These calculated values have been blurred a little, so none is exact

tetragonal strontium titanate, pair made of a lanthanum-on-strontium substitution and a magnesium-on-titanium substitution | approximate HSE (remark: sensitive to the host's soft mode; the perfect host can distort, which the reference lacks; the host may rearrange around La_Sr–Mg_Ti(+1)) | E(1+/1-) - E_VBM 0.57 eV
diamond-cubic germanium (Fd-3m), pair made of a substitutional nitrogen dopant and the hydrogen interstitial | approximate HSE (remark: N_Ge–H_i(-1) may not be converged) | E(0/1-) - E_VBM 1.03 eV